Machine-learning estimates, not calculations

crystal; method; remark; work of separation [J/m²]
tetragonal Y2BiO2(001) on cubic Ir(110); ML-estimated r2SCAN+rVV10; -; 3.9
L12 HfIr3(111) on trigonal Tm2O2S(0001); ML-estimated r2SCAN+rVV10; this method failed a lab check: work of separation; 2.1
antifluorite K2S(110) on cubic SiC2N4(110); ML-estimated r2SCAN+rVV10; -; 0.5
rhombohedral RbHoO2(10-14) on hexagonal MoSe2(0001); ML-estimated r2SCAN+rVV10; -; 0.4
bcc Na(100) on tetragonal SnO2(110); ML-estimated r2SCAN+rVV10; this method failed a lab check: work of separation; 1.6
L21 Co2FeAl(110) on hexagonal NbAu2(11-20); ML-estimated r2SCAN+rVV10; -; 4.2
monoclinic TaSb2(001) on C15 YRh2(100); ML-estimated r2SCAN+rVV10; -; 3.5
monoclinic ZrTe3(001) on tetragonal ZrAl3(101); ML-estimated r2SCAN+rVV10; -; 1.4
trigonal MgBr2(0001) on tetragonal CuGaSe2(101); ML-estimated r2SCAN+rVV10; -; 0.2
orthorhombic PbCl2(001) on tetragonal Sr2TiO4(001); ML-estimated r2SCAN+rVV10; -; 0.6
Fm-3m Co2MnSi(110) on Cmce CoGe2(110); ML-estimated r2SCAN+rVV10; -; 3.3
P63/mmc ZrNi3(10-10) on Ccce AuSn4(001); ML-estimated r2SCAN+rVV10; -; 2.9
wurtzite-stannite Cu2MgSiSe4(110) on hexagonal GaN(10-10); ML-estimated r2SCAN+rVV10; -; 0.8
P-3m1 Co2AlSi2(11-20) on Fm-3m BaTe(100); ML-estimated r2SCAN+rVV10; this method failed a lab check: work of separation; 0.9
tetragonal MgSiAs2(110) on tetragonal AgAuF4(110); ML-estimated r2SCAN+rVV10; -; 1.2
β-Mo2N(001) on rhombohedral NiS(10-11); ML-estimated r2SCAN+rVV10; -; 2.4
orthorhombic Co2Si(101) on orthorhombic Nb5B6(010); ML-estimated r2SCAN+rVV10; -; 5.2
cubic C(100) on β-Ba2TiO4(10-1); ML-estimated r2SCAN+rVV10; -; 2.3
C2/c Nb2O5(001) on C2/m ZnV2O6(10-1); ML-estimated r2SCAN+rVV10; -; 0.9
cubic SrHg(100) on orthorhombic Nb5B6(010); ML-estimated r2SCAN+rVV10; -; 2.4
Fd-3m YNi2(110) on Fm-3m Ni(100); ML-estimated r2SCAN+rVV10; -; 4.3
hexagonal PdTe(10-11) on orthorhombic IrSi(101); ML-estimated r2SCAN+rVV10; -; 2
Pt3Sn(111) on NiGe(011) (MnP structure); ML-estimated r2SCAN+rVV10; this method has passed no lab check, and failed one on pairs that react; 2.6
orthorhombic Ni3B(001) on monoclinic TaS3(10-2); ML-estimated r2SCAN+rVV10; -; 1.8